formula  symmetry  method  result
Ba2Ru6Ir  Fm-3m  ML-r2SCAN meta-GGA  bare plasma frequency ωpl 4.47 eV
Y2Sc2Ga2FeGe3  Amm2  ML-r2SCAN meta-GGA  bare plasma frequency ωpl 1.87 eV
NbPt12Fe3  P4/mmm, no. 123  ML-r2SCAN meta-GGA  bare plasma frequency ωpl 2.90 eV
Cs4Hg5F17  Im-3  ML-r2SCAN meta-GGA  bare plasma frequency ωpl 1.59 eV
La8Au2In  Imm2, no. 44  ML-r2SCAN meta-GGA  bare plasma frequency ωpl 2.05 eV
Tb4LiSe3  P2/c  ML-r2SCAN+rVV10  bare plasma frequency ωpl 2.62 eV
Pd7Cr2Au3  P31, no. 144  ML-r2SCAN meta-GGA  bare plasma frequency ωpl 2.88 eV
Cs3Cu3Sn8As9  C2/m, no. 12  ML-r2SCAN+rVV10  bare plasma frequency ωpl 1.64 eV
SrY5N6  C2/m, no. 12  ML-r2SCAN meta-GGA  ħω_p (r²SCAN) 2.46 eV
La2AlSn2  Immm, no. 71  ML-r2SCAN meta-GGA  bare plasma frequency ωpl 3.31 eV
CaTiPt2Ga2  P-3m1, no. 164  ML-r2SCAN meta-GGA  bare plasma frequency ωpl 4.18 eV
Be2Zn3Ni5Sb3As2  P1, no. 1  ML-r2SCAN meta-GGA  bare plasma frequency ωpl 3.92 eV
Y3ScSi3B3Mo3  I4mm, no. 107  ML-r2SCAN meta-GGA  bare plasma frequency ωpl 2.74 eV
Ca2Y4Ge4Pt6Rh  Amm2, no. 38  ML-r2SCAN meta-GGA  bare plasma frequency ωpl 3.26 eV
CuRhW2O9  P-6, no. 174  ML-r2SCAN+U  bare plasma frequency ωpl 0.64 eV
Zr3Ti2NbFe5B8  P2/m  ML-r2SCAN, from the Fermi surface  mean plasma frequency 2.32 eV